# Properties predicted by machine learning

a-Ta–La–O (20.6 at.% Ta, 11.1 at.% La and 68.3 at.% O) by ML-r2SCAN with HSE06's shift (remark: a learned potential made the glass; this method failed a lab check) -> estimated E_Tauc 4.9 eV
a-GeSiTeSe (atomic ratio Ge:Si:Te:Se = 8:5:74:13) by ML-r2SCAN with HSE06's shift (remark: a learned potential made the glass; this method failed a lab check) -> estimated E_Tauc 0.7 eV
amorphous Sn62In25Bi13 oxide by ML-r2SCAN with HSE06's shift (remark: a learned potential made the glass; this method failed a lab check) -> estimated E_Tauc 2.5 eV
a-Ta–La–Ti–O (13.1 at.% Ta, 9.8 at.% La, 9.8 at.% Ti and 67.2 at.% O) by ML-r2SCAN with HSE06's shift (remark: a learned potential made the glass; this method failed a lab check) -> estimated E_Tauc 4.5 eV
amorphous As33Ge13Se21Te33 by ML-r2SCAN with HSE06's shift (remark: a learned potential made the glass; this method failed a lab check) -> estimated E_Tauc 0.9 eV
a-Al–Na–Si–O (29.5 at.% Al, 6.7 at.% Na, 5.4 at.% Si and 58.4 at.% O) by ML-r2SCAN with HSE06's shift (remark: a learned potential made the glass; this method failed a lab check) -> estimated E_Tauc 5.6 eV
a-Si–Ca–O–N (30.3 at.% Si, 12.4 at.% Ca, 25.8 at.% O and 31.5 at.% N) by ML-r2SCAN with HSE06's shift (remark: a learned potential made the glass; this method failed a lab check) -> estimated E_Tauc 5.0 eV
a-Si–Y–Al–O (23.3 at.% Si, 8.1 at.% Y, 3.9 at.% Al and 64.7 at.% O) by ML-r2SCAN with HSE06's shift (remark: a learned potential made the glass; this method failed a lab check) -> estimated E_Tauc 6.6 eV
amorphous Si57Ba26Mg10P7 oxide by ML-r2SCAN with HSE06's shift (remark: a learned potential made the glass; this method failed a lab check) -> estimated E_Tauc 6.4 eV
a-P–Sc–O–N (29.4 at.% P, 7.3 at.% Sc, 20.9 at.% O and 42.4 at.% N) by ML-r2SCAN with HSE06's shift (remark: a learned potential made the glass; this method failed a lab check) -> estimated E_Tauc 4.3 eV
a-Si–Zr–Al–Hf–O (12.7 at.% Si, 12 at.% Zr, 5.8 at.% Al, 3.8 at.% Hf and 65.7 at.% O) by ML-r2SCAN with HSE06's shift (remark: a learned potential made the glass; this method failed a lab check) -> estimated E_Tauc 5.6 eV
amorphous La69Sc25Ge6 oxide by ML-r2SCAN with HSE06's shift (remark: a learned potential made the glass; this method failed a lab check) -> estimated E_Tauc 5.1 eV
amorphous Ti79B21 oxynitride with 29% N by ML-r2SCAN with HSE06's shift (remark: a learned potential made the glass; this method failed a lab check) -> estimated E_Tauc 3.2 eV
a-Si–Sr–Y–O (29.1 at.% Si, 4.2 at.% Sr, 1.8 at.% Y and 65 at.% O) by ML-r2SCAN with HSE06's shift (remark: a learned potential made the glass; this method failed a lab check) -> estimated E_Tauc 6.7 eV
a-AsTeS (atomic ratio As:Te:S = 45:38:17) by ML-r2SCAN with HSE06's shift (remark: a learned potential made the glass; this method failed a lab check) -> estimated E_Tauc 0.9 eV
a-Si–Ba–Hf–O (21.7 at.% Si, 12.4 at.% Ba, 3.4 at.% Hf and 62.5 at.% O) by ML-r2SCAN with HSE06's shift (remark: a learned potential made the glass; this method failed a lab check) -> estimated E_Tauc 6.2 eV
a-Zr–Al–La–O–N (16.8 at.% Zr, 15.5 at.% Al, 9.6 at.% La, 32 at.% O and 26.2 at.% N) by ML-r2SCAN with HSE06's shift (remark: a learned potential made the glass; this method failed a lab check) -> estimated E_Tauc 3.4 eV
a-Sc–Si–O (35.8 at.% Sc, 3.5 at.% Si and 60.7 at.% O) by ML-r2SCAN with HSE06's shift (remark: a learned potential made the glass; this method failed a lab check) -> estimated E_Tauc 5.5 eV
a-Si–La–O (22.7 at.% Si, 12.8 at.% La and 64.5 at.% O) by ML-r2SCAN with HSE06's shift (remark: a learned potential made the glass; this method failed a lab check) -> estimated E_Tauc 6.5 eV
a-Sc–La–O (21.2 at.% Sc, 18.8 at.% La and 60 at.% O) by ML-r2SCAN with HSE06's shift (remark: a learned potential made the glass; this method failed a lab check) -> estimated E_Tauc 5.2 eV
a-Hf–Li–K–O (21.9 at.% Hf, 18.3 at.% Li, 4.5 at.% K and 55.3 at.% O) by ML-r2SCAN with HSE06's shift (remark: a learned potential made the glass; this method failed a lab check) -> estimated E_Tauc 5.5 eV
amorphous Hf65Si28Al7 oxide by ML-r2SCAN with HSE06's shift (remark: a learned potential made the glass; this method failed a lab check) -> estimated E_Tauc 5.8 eV
a-Al–Sr–Ti–O (20.3 at.% Al, 16.9 at.% Sr, 5.1 at.% Ti and 57.6 at.% O) by ML-r2SCAN with HSE06's shift (remark: a learned potential made the glass; this method failed a lab check) -> estimated E_Tauc 4.9 eV
a-Si–Zn–O (27 at.% Si, 9.5 at.% Zn and 63.5 at.% O) by ML-r2SCAN with HSE06's shift (remark: a learned potential made the glass; this method failed a lab check) -> estimated E_Tauc 4.9 eV